| Crystal | Space group | Method | Result |
|---|---|---|---|
| P63/mmc Nb2GaC(0001) on Immm Sr2PdO3(001) | - | ML-r²SCAN+rVV10 | interface dipole Δ 2.3 eV |
| RaUON2 | P4/mmm, #123 | ML-hybrid DFT (HSE06) | predicted lowest direct bandgap including spin-orbit interaction 1.3 eV |